# Estimates from a network trained on simulations for real and hypothetical materials (not simulated directly)

Ta$_{5}$B$_{6}$ on top of AlGaN$_{2}$ (000-1)
functional: ML-r²SCAN
interface energy: 1.49 J/m²

Y4Pt9In24 (C2/m), (20-1) surface
functional: an ML model of the study of adsorption in HSE06+D4 (starting from r²SCAN's structures)
CO adsorption energy (HSE06+D4): -1.28 eV

HfYRh$_{4}$Ga$_{2}$ (P-6m2)
functional: ML-r²SCAN
predicted bandgap: 0.00 eV

NdRh2Cu2 (I4/mmm), (1 0 3) face
functional: ML-r²SCAN
workfunction: 3.97 eV

Na dissolved in Al at 900 K
functional: ML-r²SCAN
free energy change per solute atom on segregation from the bulk to grain boundaries: -0.76 eV

Rb$_{8}$NpO$_{6}$ (R-3)
functional: ML-r²SCAN+rVV10
E$_{f}$: -1.79 eV per atom

InAs–Al$_{0.9375}$Ga$_{0.0625}$As$_{0.375}$Sb$_{0.625}$ heterointerface, coherently strained to (001)-oriented Si$_{0.78125}$Ge$_{0.21875}$
functional: ML-HSE06+SOC
remark: this method failed a lab check
valence band discontinuity ΔE$_{v}$ (positive if higher in InAs): -0.07 eV

Gd24BiGa7O48 (Cm)
functional: ML-r²SCAN
hole mass: 7.6 m_e

CaZr(BO3)2 (R3m)
functional: ML-r²SCAN
static k value: 11.1

amorphous hafnium titanium niobium oxide (Hf$_{0.5}$Ti$_{0.3}$Nb$_{0.2}$O$_{2.1}$)
functional: ML-r²SCAN+rVV10
remark: a learned potential made the glass
Young's modulus (Y): 126 GPa

Mg5HgBr12 (C2/m), (100) surface, from the bulk band edges
functional: ML-HSE
ionization potential: 7.77 eV

HfSn on top of GaSb (110)
functional: ML-r²SCAN
interface energy: 0.46 J/m²

NbMoO2 (Cmc21), neutral O vacancy, O-rich
functional: ML-r²SCAN
energy of formation: 4.89 eV

trigonal BaMg$_{2}$P$_{2}$ (10-11) with a SiO$_{2}$ (101) (I-42d) overlayer
functional: ML-r²SCAN+rVV10
remark: this method failed a lab check
W$_{sep}$: 1.61 J/m²

TlTaMo$_{2}$O$_{8}$ (Pnma)
functional: ML-r²SCAN
hole mass: 5.0 m_e

TaRhSe$_{4}$ (Cm)
functional: ML-r²SCAN+rVV10
predicted bandgap: 0.22 eV

Ti$_{5}$SnZr (C2/m)
functional: ML-r²SCAN
rigidity modulus: 51 GPa

Os$_{2}$VAl (Fm-3m)
functional: ML-r²SCAN
ω$_{p}$: 1.90 eV

TiCu$_{6}$Al$_{6}$ (Immm)
functional: ML-r²SCAN
E$_{f}$: -0.28 eV per atom

orthorhombic YCuS$_{2}$ (100)/cubic BP (110) heterostructure
functional: ML-r²SCAN+rVV10 with HSE06 band edges
valence band discontinuity ΔE$_{v}$ (positive if higher in YCuS$_{2}$): -0.75 eV

HfC on top of Si (100), with Bi segregation
functional: ML-r²SCAN
interface energy: 1.50 J/m²

Au$_{3}$Al/Al$_{2}$O$_{3}$
functional: ML-r²SCAN
remark: a learned potential made the glass; this method failed a lab check
Φ$_{m}$,eff: 4.35 eV

amorphous Se-Sb-Ge-Te (28 at.% Sb, 8 at.% Ge and 5 at.% Te, balance Se)
functional: ML-r²SCAN+rVV10
remark: a learned potential made the glass
formation energy per atom (E$_{form}$): -0.17 eV per atom

RbNaPbF$_{6}$ (P312)
functional: ML-r²SCAN
hole mass: 28.0 m_e